Machine-learning estimates, not calculations

According to ML-estimated hybrid DFT (HSE06), the Y_{Hf}–Mn_{i} pair in monoclinic hafnium oxide (space group P21/c, monoclinic) has a binding energy E_b for neutral defects (positive if bound) of 3.39 eV.